amorphous Si68B25Al7 oxide was studied in ML-r2SCAN+rVV10 (remark: a learned potential made the glass), where its E equals 54 GPa.

Within ML-r2SCAN+rVV10, glassy ITZO (In:Zn:Sn = 60:31:9) (remark: a learned potential made the glass) is found to have an E of 107 GPa.

amorphous Mo63Bi37 oxide was studied in ML-r2SCAN+rVV10 (remark: a learned potential made the glass), where its E equals 42.7 GPa.

Within ML-r2SCAN+rVV10, glassy hafnium niobium lutetium tantalum oxide (Nb/(Hf+Nb+Lu+Ta) = 0.19, Lu/(Hf+Nb+Lu+Ta) = 0.14, Ta/(Hf+Nb+Lu+Ta) = 0.08) (remark: a learned potential made the glass) is found to have an E of 126 GPa.

glassy zinc silicon oxide (Zn0.81Si0.19O1.19) was studied in ML-r2SCAN+rVV10 (remark: a learned potential made the glass), where its E equals 85 GPa.

Within ML-r2SCAN+rVV10, glassy Te-Si-Ge-Se (28 at.% Si, 21 at.% Ge and 21 at.% Se, balance Te) (remark: a learned potential made the glass) is found to have an E of 26.7 GPa.

glassy indium silicon gallium oxide (Si/(In+Si+Ga) = 0.33, Ga/(In+Si+Ga) = 0.2) was studied in ML-r2SCAN+rVV10 (remark: a learned potential made the glass), where its E equals 92 GPa.

glassy indium titanium zirconium oxide (Ti/(In+Ti+Zr) = 0.32, Zr/(In+Ti+Zr) = 0.08) was studied in ML-r2SCAN+rVV10 (remark: a learned potential made the glass), where its E equals 113 GPa.

Within ML-r2SCAN+rVV10, amorphous Si58Ni22Ta20 oxynitride with 40% N (remark: a learned potential made the glass) is found to have an E of 124 GPa.

Within ML-r2SCAN+rVV10, glassy As-Te-Se (26 at.% Te and 19 at.% Se, balance As) (remark: a learned potential made the glass) is found to have an E of 19.2 GPa.

Within ML-r2SCAN+rVV10, glassy AlBON (26.8 at.% Al, 14.4 at.% B, 52.9 at.% O and 5.9 at.% N) (remark: a learned potential made the glass) is found to have an E of 127 GPa.

Within ML-r2SCAN+rVV10, amorphous Ca67Nb31N2 at 2.448 g/cm³ (remark: a learned potential made the glass) is found to have an E of 34.7 GPa.

Within ML-r2SCAN+rVV10, amorphous Hf64Sr21Y15 oxynitride with 7% N (remark: a learned potential made the glass) is found to have an E of 113 GPa.

glassy ITO (In:Sn = 61:39) was studied in ML-r2SCAN+rVV10 (remark: a learned potential made the glass), where its E equals 115 GPa.

Within ML-r2SCAN+rVV10, glassy silicon strontium germanium oxide (Si0.9Sr0.05Ge0.05O1.95) (remark: a learned potential made the glass) is found to have an E of 65 GPa.

glassy aluminum silicon oxide (Al0.86Si0.14O1.57) was studied in ML-r2SCAN+rVV10 (remark: a learned potential made the glass), where its E equals 147 GPa.

glassy Te-Ge-In (11 at.% Ge and 11 at.% In, balance Te) was studied in ML-r2SCAN+rVV10 (remark: a learned potential made the glass), where its E equals 21.3 GPa.

Within ML-r2SCAN, melt-quenched amorphous Hf-B-Ta (31 at.% B and 14 at.% Ta, balance Hf) (remark: a learned potential made the glass; the modulus is about 15% above a fully relaxed glass's) is found to have an E of 152 GPa.

Within ML-r2SCAN+rVV10, glassy Ge-Te-Sb (42 at.% Te and 13 at.% Sb, balance Ge) (remark: a learned potential made the glass) is found to have an E of 32.0 GPa.

Within ML-r2SCAN+rVV10, glassy Te-As-Se-Ge (14 at.% As, 12 at.% Se and 11 at.% Ge, balance Te) (remark: a learned potential made the glass) is found to have an E of 18.6 GPa.

amorphous P47Al39Bi14 oxide was studied in ML-r2SCAN+rVV10 (remark: a learned potential made the glass), where its E equals 64 GPa.

Within ML-r2SCAN+rVV10, glassy bismuth zirconium yttrium oxide (Zr/(Bi+Zr+Y) = 0.16, Y/(Bi+Zr+Y) = 0.09) (remark: a learned potential made the glass) is found to have an E of 52.8 GPa.

Within ML-r2SCAN+rVV10, glassy zinc germanium tungsten indium oxide (Ge/(Zn+Ge+W+In) = 0.29, W/(Zn+Ge+W+In) = 0.22, In/(Zn+Ge+W+In) = 0.06) (remark: a learned potential made the glass) is found to have an E of 63 GPa.

Within ML-r2SCAN+rVV10, glassy Se-Te-Ge-Sb (24 at.% Te, 13 at.% Ge and 5 at.% Sb, balance Se) (remark: a learned potential made the glass) is found to have an E of 15.8 GPa.

amorphous Ti83Zr8Y9 was studied in ML-r2SCAN (remark: a learned potential made the glass; the modulus is about 15% above a fully relaxed glass's), where its E equals 73 GPa.

glassy boron tantalum sodium oxide (Ta/(B+Ta+Na) = 0.4, Na/(B+Ta+Na) = 0.15) was studied in ML-r2SCAN+rVV10 (remark: a learned potential made the glass), where its E equals 61 GPa.

Within ML-r2SCAN+rVV10, glassy germanium tantalum zirconium tellurium oxide (Ta/(Ge+Ta+Zr+Te) = 0.34, Zr/(Ge+Ta+Zr+Te) = 0.05, Te/(Ge+Ta+Zr+Te) = 0.04) (remark: a learned potential made the glass) is found to have an E of 67 GPa.

Within ML-r2SCAN+rVV10, glassy boron magnesium germanium silicon oxide (B0.77Mg0.12Ge0.07Si0.04O1.495) (remark: a learned potential made the glass) is found to have an E of 39.9 GPa.

Within ML-r2SCAN+rVV10, glassy titanium silicon lanthanum oxide (Si/(Ti+Si+La) = 0.44, La/(Ti+Si+La) = 0.1) (remark: a learned potential made the glass) is found to have an E of 82 GPa.

Within ML-r2SCAN+rVV10, glassy aluminum silicon boron oxide (Si/(Al+Si+B) = 0.33, B/(Al+Si+B) = 0.13) (remark: a learned potential made the glass) is found to have an E of 93 GPa.

Within ML-r2SCAN+rVV10, glassy lead lanthanum oxide (La/(Pb+La) = 0.38) (remark: a learned potential made the glass) is found to have an E of 40.1 GPa.

glassy SiScON (28.4 at.% Si, 9.5 at.% Sc, 44.8 at.% O and 17.4 at.% N) was studied in ML-r2SCAN+rVV10 (remark: a learned potential made the glass), where its E equals 115 GPa.